Estimated by a model fitted to DFT

| Formula | Method | Remark | Work of separation (WoS) [J/m2] |
|---|---|---|---|
| FePd (001)/Fe (100) interface | ML-r2SCAN+rVV10 | - | 5.3 |
| Y₃Ge₅ (001)/ZnRh₂O₄ (110) interface | ML-r2SCAN+rVV10 | this method failed a lab check: work of separation | 3.8 |
| P4/mmm MnIr(112) on I4/mcm Ir3Si(001) | ML-r2SCAN+rVV10 | - | 4.9 |
| P4/nmm Ta2Se(001) on P63/mmc Be(0001) | ML-r2SCAN+rVV10 | - | 0.5 |